Estimated by a model fitted to DFT

We ran ML-HSE06 on substitutional Zn on the Zr sublattice next to a Li_i interstitial in monoclinic ZrO2 (P21/c) and found that its reaction energy gain for Zn_Zr(+1) + Li_i(+1) → Zn_Zr–Li_i(+2) is 0.49 eV.
We ran estimated HSE06 on the Co_i-Cr_i complex in silicon (remark: shallow levels aren't counted) and found that its position of the +1/0 level above the VBM is 1.14 eV.
We ran surrogate HSE06 on the C_O substitutional defect immediately neighbouring substitutional Fe on the Hf site in monoclinic HfO2 (P21/c) and found that its binding energy (positive if they attract) (between neutral defects) is 4.08 eV.
We ran ML-predicted HSE06 on Zn occupying one C site and the Cr interstitial side by side in 3C-SiC (remark: shallow levels aren't counted) and found that its +2/+1 thermodynamic level (from VBM) is 0.63 eV.
When the nearest-neighbour configuration of interstitial Li and C occupying one Ti site in tetragonal SrTiO3 (I4/mcm) is calculated with ML-estimated HSE06, the association energy for C_Ti(0) + Li_i(+1) → C_Ti–Li_i(+1) is 0.57 eV.
We ran ML-predicted HSE06 on Si at a site normally held by C next to one Na atom in place of a host C atom in C (Fd-3m) and found that its energy lowering upon pairing, Na_C(-1) + Si_C(0) → Na_C–Si_C(-1) is 2.47 eV.
When the F-on-O substitution with substitutional C on the O site as its nearest neighbour in hexagonal La2O3 (P-3m1) is calculated with surrogate HSE06, the binding energy (positive if they attract) (C_O(+2) + F_O(+1) → C_O–F_O(+3)) is -0.18 eV.
We ran ML-HSE06 on a complex of substitutional Br on the O sublattice and Na replacing a Mg atom in rock-salt MgO and found that its binding energy associated with Br_O(+1) + Na_Mg(0) → Br_O–Na_Mg(+1) is 1.12 eV.